compound & space group & system & method & remark & result \\
\hline
(111)-oriented ZnY$_2$Se$_4$ spinel surface & - & from the bulk band edges & ML-HSE06 & - & ionization energy 4.95 eV \\
Y$_6$As$_2$P$_3$Te & C2/m, No. 12 & - & ML-rev-vdW-DF2 & - & energy of formation -1.69 eV/atom \\
(103)-oriented CoZn$_5$ surface & Immm, No. 71 & - & ML-r2SCAN & - & work function 4.38 eV \\
amorphous (Al$_2$O$_3$)$_{0.377}$(SiO$_2$)$_{0.551}$(Na$_2$O)$_{0.072}$ & - & - & ML-r2SCAN+rVV10 & a learned potential made the glass & density 2.62 g/cm³ \\
amorphous Si$_{0.56}$Sc$_{0.37}$Ta$_{0.07}$O$_{0.98}$N$_{0.58}$ & - & - & ML-r2SCAN & a learned potential made the glass & formation energy -2.44 eV/atom \\
(11$\bar{2}$8)-oriented SrPdGe surface & P6$_3$/mmc, No. 194 & - & ML-r2SCAN & - & surface energy 0.87 J/m2 \\
Ba$_3$Al$_2$P$_2$ & Immm, No. 71 & Al–P antisite pair, charge: 0 & ML-r2SCAN & - & energy to exchange two nearby atoms 1.15 eV \\
junction between LaSc$_{0.5}$Al$_{0.5}$O$_3$ and Ba$_{0.5}$Pb$_{0.5}$Zr$_{0.5}$Ge$_{0.5}$O$_3$ on SrSnO$_3$(001) & - & - & an ML model of a dielectric-dependent hybrid + SOC & this method failed a lab check & hole barrier from the first layer into the second -0.46 eV \\
Zn$_7$Na$_3$ & C2/m, No. 12 & - & ML-r2SCAN & - & predicted band gap 0.00 eV \\
VMo$_7$Br$_{16}$Cl$_8$ & P6$_3$/mmc, No. 194 & - & ML-HSE06 & - & electronic permittivity 4.02 \\
TaMn2Ir & P4/mmm & - & ML-r2SCAN & - & energy of formation -0.33 eV/atom \\
amorphous (BaO)$_{0.53}$(SiO$_2$)$_{0.38}$(GeO$_2$)$_{0.09}$ & - & - & ML-r2SCAN with HSE06's shift & a learned potential made the glass; this method failed a lab check & predicted Tauc gap 5.43 eV \\